Surrogate-model predictions for real and hypothetical materials

ML-DFT-HSE06 gives the fluorine self-interstitial (F_i) in Tm(SeO3)F (P2_1/c) (remark: further charges may be stable; 4f levels left out) a transition level above valence band (+1/0) of 1.20 eV.